At the ML-r2SCAN level, Ra$_4$Sr$_7$HfZr$_5$O$_{23}$ (space group Fm$\bar{3}$m, no. 225) (remark: without LO-TO splitting) shows a highest phonon wavenumber at q = 0 (without LO–TO splitting) of 778 1/cm. At the ML-r2SCAN+rVV10 level, a-Al$_{0.51}$B$_{0.3}$Si$_{0.19}$O$_{1.595}$ (remark: a learned potential made the glass) shows a gravimetric density of 2.55 g/cm^3. At the ML-r2SCAN level, Ag$_2$Rh$_2$O$_7$(110) (space group Fd$\bar{3}$m, no. 227) shows a γ$_{surf}$ of 1.12 J m⁻². At the ML-r2SCAN level, an amorphous SiO$_2$/HfO$_2$ stack with a layer of cerium oxide (remark: a learned potential made the glass; this method failed a lab check; the HfO2 is largely crystalline) shows a Vth change of -0.486 V. According to ML-r2SCAN+rVV10, NiAl(110)/PtSi(011) (MnP structure) (remark: this method failed a lab check) has a work of separation of 2.53 J m⁻². At the ML-r2SCAN level, Sc$_2$Ge (space group Pnnm, no. 58) shows a modulus of rigidity of 53 GPa. At the ML-RPBE level, FeCo$_6$(20$\bar{1}$) (space group C2/m, no. 12) shows a RPBE E$_{ad}$(OH) of -0.33 eV. At the ML-r2SCAN+rVV10 level, BL AgBiP$_2$Se$_6$ (SG #148) (remark: this method failed a lab check) shows a work of separation of 0.262 J m⁻². At the ML-r2SCAN+rVV10 with HSE06 band edges level, a Cl interstitial in Sr$_3$PCl$_3$ (space group Pm$\bar{3}$m, no. 221) (remark: further charges may be stable) shows a (0/-1) level relative to the valence band maximum of 0.61 eV. According to ML-r2SCAN+rVV10, monolayer MoSSe (Se side down) on Sn(101) has an ideal work of separation (unrelaxed) of 0.39 J m⁻². According to ML-r2SCAN, a-W$_{0.93}$Zr$_{0.07}$O$_{2.93}$ (remark: a learned potential made the glass) has a low-frequency dielectric constant of 12.1. According to ML-r2SCAN, Sm$_5$Zn$_4$In (space group Cm, no. 8) (remark: 4f levels left out) has an estimated energy band gap of 0.00 eV. According to ML-r2SCAN, RbBaHgSb(331) (space group F$\bar{4}$3m, no. 216) has a γ$_{surf}$ of 0.35 J m⁻². According to ML-r2SCAN, the (131) surface of CoNiGe (space group Cmcm) has a γ$_{surf}$ of 1.44 J m⁻². At the ML-r2SCAN level, SrSiN$_2$ (space group P4$_1$2$_1$2, no. 92) shows a clamped-ion permittivity ε$_∞$ computed with the r2SCAN functional of 4.52. According to ML-r2SCAN, Ba$_2$NI (space group P$\bar{1}$, no. 2) has a modulus of rigidity of 12.8 GPa. According to ML-r2SCAN+rVV10 with HSE06 band edges, the cubic PrH$_2$(111)/rhombohedral InF$_3$(0001) contact (remark: this method failed a lab check; 4f levels left out) has an electron Schottky barrier of -0.05 eV. According to ML-r2SCAN, the (110) surface of Hf3Si4Pt9Rh (space group Immm) has an E$_{vac}$ − E$_F$ of 4.81 eV. According to ML-r2SCAN+rVV10, the K_Ga–Ga_K double antisite in KGaTe$_2$ (space group C2/c, no. 15) (charge: 0) has a formation energy of a close antisite pair of 2.84 eV. According to ML-r2SCAN, Sr$_3$SnO$_5$ (space group P4/ncc, no. 130) (at 300 K) has a phonon thermal conductivity of the isotopically pure crystal of 1.65 W/m·K. At the ML-r2SCAN level, Ti$_3$Ge$_7$O$_{20}$(10$\bar{1}$) (space group P2/c, no. 13) (from the bulk band edges) shows an ionization potential of 8.06 eV. At the ML-r2SCAN+rVV10 with HSE06 band edges level, Pm-3m SrTiO3(110) on R-3c GaF3(10-14) shows a valence-band edge of SrTiO$_3$ above that of GaF$_3$ of 3.55 eV. According to ML-r2SCAN, Nb and Pt on each other's sites in NbPt3 (space group I4/mmm) (charge: 0) has a formation energy of a close antisite pair of 2.32 eV. At the ML-r2SCAN level, Ge3RuN2O4 (space group P2/c) shows a compression modulus of 108 GPa. At the ML-r2SCAN+rVV10 level, NbCl$_4$F (space group P$\bar{1}$, no. 2) shows a hole effective mass m$_h$* of 8.3 m_e. According to ML-r2SCAN+rVV10, SnSiSe$_3$ (space group P2$_1$/c, no. 14) has a hole effective mass m$_h$* of 0.82 m_e. At the ML-r2SCAN, quasi-harmonic to first order level, Mo2GaS (space group P63/mmc) shows a direction-averaged linear expansion coefficient α$_L$(300 K) computed with the r2SCAN functional of 10.4 ×10⁻⁶ K⁻¹. According to ML-r2SCAN, B$_9$Fe$_{69}$Nb$_{22}$ metallic glass (remark: a learned potential made the glass) has an energy of formation of 0.11 eV/atom. At the ML-r2SCAN+rVV10 level, Mg$_2$BeTe$_3$ (space group Cmc2$_1$, no. 36) (at 300 K) shows a phonon thermal conductivity of the isotopically pure crystal of 11.8 W/m·K. According to ML-r2SCAN, Ti$_2$Ru$_5$AlB$_2$ (space group P4/mbm, no. 127) has a modulus of rigidity of 136 GPa. According to ML-r2SCAN, Pt$_4$CuSn (space group I$\bar{4}$, no. 82) has an unscreened plasma frequency of 4.02 eV. According to ML-r2SCAN+U, La2CuCeO6 (space group P21/c) has an estimated energy band gap of 1.61 eV.